Estimates, from a fitted model

For each compound: ML-estimated E_g [electron-volts]; ML-estimated heat of formation [eV per atom]; ML-estimated highest Γ-point phonon frequency [cm⁻¹]; ML-estimated Debye temperature [kelvins]
CsLi3Sm2Te5 = 1.6 -1.41 280 178
V0.4P1.6O3 = 2.8 -2.14 1200 372
La0.5Y0.5H3 = 2.3 -0.62 1600 437
RbCu2PSe4 (I-42m, no. 121) = 2.2 -0.50 420 214
Zn2.7FeCd0.3Se4 = 2.0 -0.71 250 250
K3Sn5Br3F10 (Cmcm) = 3.9 -2.24 410 186
CdTeCl = 2.3 -0.76 230 168
Ba3In0.6Al0.4S4Cl = 3.5 -2.16 420 226
Li7P3Se11 = 2.4 -0.83 500 211
Mg0.1SiMn0.9N2 = 3.7 -1.06 960 696
Bi2SO6 = 3.3 -1.46 1200 290
TiS0.6O1.4 = 1.5 -2.71 660 517
MnZnS3O8 (P63mc, no. 186) = 4.6 -1.55 1100 338
Ca3AlP3 = 1.8 -1.23 410 404
Ti0.94Ge0.06O2 = 3.3 -3.20 840 691
Zn2Sb6MoSe7S10 = 1.4 -0.36 390 197
Te0.7Se0.3 = 0.71 -0.03 180 154
SrHfSi3O9 = 7.0 -3.38 1100 516
Ca3As4B2 = 1.4 -0.72 920 296
Sr3P5NO14 = 6.8 -2.78 1300 434
Al4ZnSb4Se = 1.6 -0.39 360 279
SmNTe = 0.53 -1.31 580 235
Ag3.2Ba6Sn3.8S16 = 2.1 -1.32 360 227
BaNd2MgS5 = 2.6 -2.23 370 291
Na2Cd3(SO3)4 = 4.9 -1.57 1000 304
TlP5S8 = 2.4 -0.28 580 196
VAg0.94Cs0.06I2O8 = 2.2 -0.86 940 256
InSBr0.98I0.02 = 2.9 -0.89 340 168
Ca2YInS5 = 2.9 -1.94 360 302
Tl8.7Ag0.3SmTe6 = 0.51 -0.48 140 125
MgHg0.8Zn0.2O2 = 3.1 -1.86 690 311
Cs1.8Tl0.2AgCl3 = 3.9 -1.66 220 131